Wherever a method is named below, the value is a machine-learned estimate of what it would give, not a calculation or measurement. Some random noise has been added.

We report the surrogate HSE06 pair binding energy (energy of the isolated neutral defects minus that of the neutral pair) for a complex of S occupying one C site and Cu occupying one Si site at nearest-neighbour separation in SiC (F-43m) as 4.02 eV.
For the pairing energy (isolated neutral defects minus neutral pair, positive if bound) for Cl on the As sublattice paired with Sr substituting for B at nearest-neighbour distance in zinc-blende BAs, the surrogate HSE06 value is 3.69 eV.
Note on the nearest-neighbour configuration of an interstitial Cu atom and the Mn_Ge substitutional defect in quartz-type GeO2: binding energy (separated minus paired, all defects neutral) with surrogate HSE06 is about 3.3 eV.
Surrogate HSE06 pair stabilization energy (energy saved by combining two neutral defects into a neutral complex) for the nearest-neighbour configuration of interstitial Fe and a single Al interstitial in BAs (F-43m): about 1.29 eV.
For a complex of Mo at an interstitial site and one Cd atom in place of a host Sr atom at nearest-neighbour separation in SrTiO3 (I4/mcm), the pair dissociation energy (energy needed to split the neutral pair into isolated neutral defects) expected from surrogate HSE06 is 2.95 eV.
In the case of an extra Na atom between lattice sites directly beside a single P atom replacing Ga in GaAs (F-43m), the binding energy (energy released when two neutral defects form a neutral pair) from surrogate HSE06 is 0.63 eV.
For the pair binding energy (energy of the isolated neutral defects minus that of the neutral pair) of the 1NN complex of one Sn atom in place of a host Mo atom with an added Pt atom on top of the layer in monolayer MoSe2, surrogate HSE06 yields 2.7 eV.
The surrogate HSE06 value of the pair binding energy (energy of the isolated neutral defects minus that of the neutral pair) for the Pd-on-W substitution next to substitutional As on the S site in monolayer WS2 is 1.4 eV.
For the neutral-pair binding energy for the first-neighbour pair formed by La substituting for Si and Au at an interstitial site in SiC (P63mc), the surrogate HSE06 value is about 0.8 eV.
Method: surrogate HSE06; property: binding energy (drop in energy from two distant neutral defects to one neutral pair); structure: an interstitial Ta atom and F on the As sublattice on neighbouring sites in zinc-blende BAs; value: 3.1 eV.
In surrogate HSE06, the binding energy (cost of moving the two defects far apart, all species neutral) associated with a pair of adjacent defects in InGaZnO4 comprising one B atom in place of a host In atom and vanadium at an interstitial site is 3.0 eV.
Result for Ni at an interstitial site as a nearest neighbour of Au at an interstitial site in ZnTe (F-43m) (remark: all defects neutral), surrogate HSE06 level, pair binding energy: 1.5 eV.
